A fitted model's guesses for known or invented materials (not simulated directly):

With ML-r²SCAN with HSE06's shift, we obtain for amorphous Ge26Sb14Te38Se22 (remark: a learned potential made the glass; this method failed a lab check) a predicted Tauc optical gap of 0.77 eV.
With ML-r²SCAN with HSE06's shift, we obtain for amorphous B31Ga28S33Se8 (remark: a learned potential made the glass; this method failed a lab check) a predicted Tauc optical gap of 2.16 eV.
With ML-r²SCAN with HSE06's shift, we obtain for non-crystalline Se₀.₅₉As₀.₂₄Sb₀.₁₂P₀.₀₅ (remark: a learned potential made the glass; this method failed a lab check) a predicted Tauc optical gap of 1.46 eV.
Calculations on non-crystalline S₀.₃Si₀.₂₇Se₀.₂₄Te₀.₁₉ with ML-r²SCAN with HSE06's shift (remark: a learned potential made the glass; this method failed a lab check) yield a predicted Tauc optical gap of 1.58 eV.
With ML-r²SCAN with HSE06's shift, we obtain for non-crystalline La₀.₅₁Bi₀.₄₄Te₀.₀₅O₁.₅₃ (remark: a learned potential made the glass; this method failed a lab check) a predicted Tauc optical gap of 3.31 eV.
Calculations on non-crystalline hafnium lanthanum aluminum oxynitride (La/(Hf+La+Al) = 0.37, Al/(Hf+La+Al) = 0.03, N/(N+O) = 0.41) with ML-r²SCAN with HSE06's shift (remark: a learned potential made the glass; this method failed a lab check) yield a predicted Tauc optical gap of 3.35 eV.
With ML-r²SCAN with HSE06's shift, we obtain for amorphous Hf54Si22Mg13Ba11 oxynitride with 30% N (remark: a learned potential made the glass; this method failed a lab check) a predicted Tauc optical gap of 3.96 eV.
With ML-r²SCAN with HSE06's shift, we obtain for non-crystalline Se₀.₄₆In₀.₂₉Zn₀.₂₅ (remark: a learned potential made the glass; this method failed a lab check) a predicted Tauc optical gap of 1.10 eV.